Rough figures, taken from calculations and perturbed at random

crystal  symmetry  system  method  remark  binding energy (Fermi level at mid-gap) [eV]
monoclinic HfO2  P21/c  substitutional S on the O site directly beside O at an interstitial site  approximate HSE06  S_O–O_i(+2) has rearranged away from the named sites  1.58